compound, space group, functional, remark, result
K0.5Na0.5NbO3/PbTiO3 on SrZr0.5Ti0.5O3(001), -, an ML model of a dielectric-dependent hybrid + SOC, this method failed a lab check, electron barrier from the first layer into the second 0.4 eV
CuS/AlGaAs2(110) contact, -, ML-r2SCAN with HSE06 band edges, this method failed a lab check, electron barrier 1.0 eV
K2CsB6O10I, Cm, ML-PBE0, -, estimated band gap 6.5 eV
K3NaGa4O8, P21, ML-r2SCANh, -, electronic permittivity 2.8
R-3 Pd20Te7(10-11) on Fm-3m AcH2(110), -, ML-r2SCAN+rVV10, this method failed a lab check, work of separation 2.4 J/m²
NbTi7InSi15O48, P1, ML-r²SCAN, -, hole mass 9 m_e
AlLaCaGeO6, F-43m, ML-r²SCAN, -, bulk modulus 208 GPa
FeOs2Sb, Fm-3m, ML-GGA-PBEsol, -, phonon-limited resistivity at 300 K 30 μΩ cm
Y2Ca2SrSi3(110), P-42m, ML-r²SCAN, -, surface energy 0.9 J/m2
AgCuHgSiS4, I-4, "ML-r2SCAN+rVV10, quasi-harmonic to first order", -, mean linear thermal expansion at 300 K by r2SCAN 8 10⁻⁶/K
In0.1875Al0.75Ga0.0625As0.9375P0.0625/Ga0.875Al0.125Sb interface on a (001) InP substrate, -, ML-HSE06 + SOC, this method failed a lab check, electron barrier from the first layer into the second 0.2 eV
Zr(0001)/Be(10-10) interface, -, ML-r2SCAN+rVV10, this method failed a lab check, work of separation 3.7 J/m²